A fitted model's guesses for possibly hypothetical materials (not simulated directly).

At the ML-r2SCAN and r2SCAN+rVV10 level, CaMg2BiP [P3m1] shows a reflectance R (hν < Eg) of 0.25.

According to ML-DFT (r2SCAN), NaAlAs2O7 [P-1] has a reflectance R (hν < Eg) of 0.07.